Machine-learning estimates, not calculations

| Formula | Method | Remark | Interfacial work of separation [J/m²] |
|---|---|---|---|
| AlB2(10-11) (P6/mmm)/Ge2Sb2Te5(0001) (P-3m1) interface | estimated r2SCAN+rVV10 | this method failed a lab check: work of separation | 0.39 |
| Na(110)–TiO2(001) (brookite structure) interface | estimated r2SCAN+rVV10 | this method failed a lab check: a work of adhesion's change between two substrates | 1.15 |